Surrogate-model predictions

| formula | method | work of separation [J/m²] |
|---|---|---|
| Bi (0001) grown on TaB2 (10-11) | estimated r²SCAN+rVV10 | 0.87 |